Machine-learning estimates, not calculations

According to estimated HSE06 hybrid DFT, an interstitial potassium atom complexed with an interstitial vanadium atom in tetragonal germanium oxide has a pair binding energy (> 0 is attractive) for p-type limit, EF = Ev of -0.74 eV.
At the surrogate HSE06 level, the V_Al-Be_i pair in rhombohedral LaAlO3 (remark: shallow levels aren't counted) shows a E_C − ε(+1/-1) of 4.45 eV.
At the ML-predicted HSE06 level, the Si_i defect immediately neighbouring the Co interstitial in silicon shows a neutral complex dissociation energy of 1.56 eV.
At the ML-DFT-HSE06 level, Br on Te's site next to interstitial vanadium (V, which isn't a vacancy) in zinc-blende CdTe in F-43m (remark: shallow levels aren't counted) shows a (2+/+) CTL above the VBM of 1.09 eV.
At the ML-predicted r2SCAN level, B migration by the interstitial mechanism in HfO2 in P21/c (monoclinic, charge -1) shows a migration barrier of 1.88 eV.
According to ML-HSE06, a nearest-neighbor pair of interstitial silicon and a F_i interstitial in 4H-SiC (remark: shallow levels aren't counted) has a thermodynamic +1/0 level above the valence band of 2.57 eV.
At the surrogate r2SCAN level, Ru_Ni–V_Ni pair in Ni in Fm-3m (fcc) shows a rate-limiting migration barrier of 1.44 eV.
At the ML-predicted HSE06 level, the C interstitial directly beside one Te atom in place of a host C atom in diamond shows a binding energy associated with Te_C(+2) + C_i(0) → Te_C–C_i(+2) of 1.6 eV.
According to surrogate HSE06, the nearest-neighbour pair of substitutional Na on the Si site and Al occupying one Si site in hafnon (HfSiO4) (remark: shallow levels aren't counted) has a transition level below conduction band (+2/+1) of 7 eV.
At the ML-HSE06 level, a nearest-neighbor pair of an extra, interstitial Cr atom and Ga in place of one O atom in wurtzite ZnO shows an energy released by the reaction Ga_O(-1) + Cr_i(+1) → Ga_O–Cr_i(0) of 1.36 eV.
At the ML-predicted HSE06 level, a complex of substitutional F on the O sublattice and a F_i interstitial in β-Ga2O3 (remark: shallow levels aren't counted) shows a ε(+1/0) above the valence band maximum of 0.51 eV.
At the ML-predicted HSE06 level, Al substituting for Ge as a nearest neighbour of Be at an interstitial site in germanium shows a binding energy (positive if they attract) (Fermi level at mid-gap) of 0.87 eV.
According to estimated HSE06, interstitial N beside interstitial Cu in α-quartz SiO2 has a binding energy (positive if they attract) (Fermi level at the valence band's top) of -2.52 eV.
At the ML-HSE06 level, a single P atom replacing Ga next to the V_Ga defect in zinc-blende GaAs shows a E_B (neutral) of 2.43 eV.
According to estimated HSE06, substitutional Ge on the Mo site adjacent to the Hf_Mo substitutional defect in bulk 2H-MoS2 (remark: shallow levels aren't counted) has a (0/-1) level measured from the valence band maximum of 0.04 eV.
According to ML-r2SCAN, interstitial nitrogen diffusion in In2O3 in Ia-3 (bixbyite, charge +1) has an energy barrier for diffusion (excluding formation) of 1.78 eV.
At the ML-estimated HSE06 level, a complex of a Li_Be substitution and tantalum at a beryllium site in wurtzite BeO in P63mc (remark: shallow levels aren't counted) shows a +2/+1 level below the conduction band minimum of 5.74 eV.
At the estimated HSE06 level, Ta on the Al site paired with interstitial Na in sapphire (Al2O3) shows a binding energy associated with Ta_Al(-1) + Na_i(+1) → Ta_Al–Na_i(0) of 1.13 eV.
According to ML-HSE06, Zn occupying one La site next to one Mg atom in place of a host La atom in hexagonal La2O3 (remark: shallow levels aren't counted) has a transition level above valence band (+1/0) of 0.78 eV.
According to ML-predicted HSE06, the C-on-N substitution in the first coordination shell of interstitial F in alpha-GaN has a binding energy (attraction positive) for C_N(0) + F_i(-1) → C_N–F_i(-1) of 0.63 eV.
At the surrogate HSE06 level, iron replacing an aluminum atom next to sulfur on the nitrogen site in wurtzite AlN shows a complex binding energy for total charge 0 of 1.2 eV.
At the ML-HSE06 level, Ru on the Si sublattice paired with La at a site normally held by Si at nearest-neighbour distance in zinc-blende SiGe in F-43m (an ordered alloy) shows a neutral-state association energy of 0.63 eV.
At the ML-predicted r2SCAN level, the -3 state of Ta_Ti with a neighbouring V_Ti in TiO2 (rutile) shows an activation energy for migration of 2.43 eV.
According to estimated HSE06, a vacant O site directly beside the Te-on-N substitution in orthorhombic Si2N2O (remark: shallow levels aren't counted) has a E(0/-1) − E_VBM of 4.59 eV.